Predictions of a model fitted to DFT for real and hypothetical materials (not simulated directly):

orthorhombic RhNiYSr (Amm2) by ML-DFT (r2SCAN) -> Fermi-level DOS including spin-orbit effects 0.343 per eV per atom
tetragonal AlPd<sub>7</sub>Sb<sub>2</sub>Te<sub>2</sub> (P-42m) by ML-DFT (r2SCAN) -> Fermi-level DOS including spin-orbit effects 0.335 per eV per atom
orthorhombic MgAu<sub>3</sub>Mn<sub>2</sub> (Cmmm) by ML-DFT (r2SCAN) -> Fermi-level DOS including spin-orbit effects 0.341 per eV per atom
rhombohedral Nb<sub>2</sub>Sn<sub>3</sub>PIr<sub>3</sub> (R3m) by ML-DFT (r2SCAN) -> Fermi-level DOS including spin-orbit effects 0.348 per eV per atom